ML estimates.

| crystal | space group | method | small-sphere absorption in water over the 700–1350 nm range [μm²/μm³] |
|---|---|---|---|
| LaMgZnGa2 | P1 | ML-r2SCAN | 4.75 |
| Sr4PdNi | P4/mmm | ML-r2SCAN | 5.89 |
| Ti5Sn3B | P6_3/mcm | ML-r2SCAN | 4.95 |
| V4CCa2N | Pm | ML-r2SCAN | 6.32 |
| MgIr8Al7 | P-43m | ML-r2SCAN | 7.76 |
| YNi2As2 | P4/nmm | ML-r2SCAN | 6.59 |
| Sc4TiPt5 | P4/mmm | ML-r2SCAN | 5.64 |
| La6GeAs3S2 | C2/m | ML-r2SCAN+rVV10 | 7.80 |
| Ta5Mo2C5 | I4/mmm | ML-r2SCAN | 4.42 |
| Ir4PdAl5 | P4/mmm | ML-r2SCAN | 6.25 |
| NiGa3 | Pnma | ML-r2SCAN+rVV10 | 3.59 |
| Gd2Sn2PdPt | Pnma | ML-r2SCAN | 6.33 |
| TmCo2B2C | I4/mmm | ML-r2SCAN | 4.37 |
| Ti21AlB20 | Pm-3m | ML-r2SCAN | 5.24 |
| NiRh2Pt2 | I4/mmm | ML-r2SCAN | 1.95 |
| Th4CdGa11Au | I4/mmm | ML-r2SCAN | 3.62 |
| Nb3Sn8Mo | P3m1 | ML-r2SCAN | 3.55 |
| Dy3Pt2P4 | C2/m | ML-r2SCAN | 6.24 |
| NaCu4Bi2 | R-3m | ML-r2SCAN | 6.24 |
| BaRhBiP | P4/nmm | ML-r2SCAN | 5.44 |
| Pd2Pt3Cu | P-3m1 | ML-r2SCAN | 2.35 |
| CuNi2S4 | Cmmm | ML-r2SCAN | 5.07 |
| La3Li2In3 | Cmcm | ML-r2SCAN | 5.88 |
| Y6Zr3Co2Si6IrRh16 | P4mm | ML-r2SCAN | 4.60 |
| Hf8Si2SnAsC2 | Cm | ML-r2SCAN | 5.54 |
| Y2Be3Si5 | P-3m1 | ML-r2SCAN | 4.54 |
| Ba2Rh6ZnAg | I4/mcm | ML-r2SCAN | 4.24 |
| LaTaIr | R-3m | ML-r2SCAN | 5.12 |
| Sr2GeSi | P21/m | ML-r2SCAN | 5.48 |
| Ca2AgSi | R3m | ML-r2SCAN+rVV10 | 9.9 |
| BaMg11Co | C2/m | ML-r2SCAN | 3.45 |
| TiSrFe4Si2 | P-6m2 | ML-r2SCAN | 5.21 |